A fitted model's guesses for materials that may not exist (not simulated directly):

Q: What does ML-r²SCAN+rVV10 with HSE06 band edges give for Pt on S's site in Ag3NbS4 (space group P-43m) (remark: further charges may be stable)?
A: The (0/-1) charge transition level above the VBM is 1.7 eV.

Q: What does ML-DFT-r2SCAN give for KSrVO4 (space group P-1) (temperature: 300)?
A: The average lattice thermal conductivity κ<sub>L</sub> at 300 K without isotope scattering (Boltzmann transport equation, r2SCAN) is 1.2 W m-1 K-1.

Task: estimate the ML-DFT-r2SCAN result for Ni<sub>3</sub>Cu (space group Pmm2, orthorhombic).
Answer: formation enthalpy 0.1 eV atom⁻¹

Task: estimate the ML model of the study of adsorption in HSE06+D4 (starting from r²SCAN's structures) result for the (11-20) surface of BiY2In3S9 (space group P63).
Answer: E<sub>ads</sub> of HCOO (HSE06+D4) -1.2 eV

Q: What does ML-r²SCAN with HSE06 band edges give for AuCu3 on AlSb(001) (remark: this method failed a lab check)?
A: The Φ<sub>Bn</sub> is 1.0 eV.

Task: estimate the ML-r²SCAN+rVV10 result for Sr<sub>2</sub>Pt<sub>6</sub>GeAs(10-1) surface (space group C2/m, monoclinic).
Answer: work function φ 4.0 eV

Q: What does ML-r²SCAN with HSE06 band edges give for a Fe-for-Rh substitution (FeRh) in RhSbS<sub>3</sub> (space group Pnma, orthorhombic) (remark: further charges may be stable)?
A: The (0/-1) charge transition level above the VBM is 0.8 eV.

Q: What does ML-r²SCAN+rVV10 with HSE06 band edges give for R-3m GaGeTe(0001) covered by Pm-3m SrTl(110) (remark: this method failed a lab check)?
A: The Φ<sub>Bn</sub> is 0.1 eV.